Fe3Si on Ge(110) by ML-r2SCAN with HSE06 band edges (remark: this method failed a lab check) => Ec − EF at the interface 0.47 eV
a-In0.8Nb0.2O1.7/1L MoS2 interface by ML-r2SCAN with hybrid band edges (remark: a learned potential made the glass; this method failed a lab check) => CBO (In0.8Nb0.2O1.7 minus MoS2) -0.26 eV
amorphous Co–W–B (80 at.% Co, 3 at.% W and 17 at.% B) by ML-r²SCAN (remark: a learned potential made the glass) => mass per unit volume 9.00 g/cm^3
tetragonal intermetallic MnZn2 [I4/mmm, No. 139], (211) surface by ML-r²SCAN => specific surface energy 1.34 J m-2
BaLaMgRuO6 [Cm] by ML-r²SCAN => hole eff. mass 4.7 m_e
Ag2Cu3Sc5O10 [C2/m] by ML-HSE06 => estimated band gap Eg 3.42 eV
orthorhombic O2Au3 [Cmcm, No. 63] by ML-r²SCAN => shear modulus 16.7 GPa
a-ZrO2 with a largely disordered AlCu overlayer by ML-r²SCAN (remark: a learned potential made the glass) => unrelaxed Wad 2.20 J m-2